material=AlCRe2Zr, property=ML-estimated Debye temperature θ_D, value=492 kelvins
The room-temperature ML-estimated Debye temperature in NbNi2Si is 290 kelvin.
By comparison, the ML-estimated Debye θ of Ag3Hf5 is 250 K.
In the case of B4WY, the room-temperature ML-estimated Debye temperature is 666 K.